* CsLaGeSe4 (#4): ML-r2SCAN+rVV10 hole mass 0.95 m_e
* Si2B2O7 (#14): ML-r2SCAN+U hole mass 3.5 m_e
* AcI3 (actinium triiodide) (#174): ML-r2SCAN+rVV10 hole mass 1.39 m_e
* SrCa2Cr3O12 (#187): ML-r²SCAN hole mass 5.6 m_e
* B4CoAl7O18 (P2): ML-r2SCAN+U hole mass 8.3 m_e
* Ca8Pr7Cd2Cu7Se24 (#2): ML-r2SCAN+rVV10 hole mass 1.48 m_e
* GeAs2O6 (#2): ML-r2SCAN+U hole mass 2.40 m_e
* RbClF6 (#148): ML-r²SCAN hole mass 11.2 m_e
* BaMgTiAl2TeO10 (#8): ML-r²SCAN hole mass 3.11 m_e
* Zn2TeSe (Cm): ML-r2SCAN+rVV10 hole mass 0.48 m_e
* MgAl2Se4 (#111): ML-r2SCAN+rVV10 hole mass 1.26 m_e
* In3NaFe2O8 (#164): ML-r2SCAN+U hole mass 4.9 m_e